| Compound | Space group | Case | Method | Result |
|---|---|---|---|---|
| CaAg₂ | Imma | (001) surface | ML-r2SCAN+rVV10 | work function 3.2 eV |
| Mg₂ZrAl₂Se₇ | Pnma | (110) surface, from the bulk band edges | ML-r2SCAN meta-GGA | ionization potential 6.2 eV |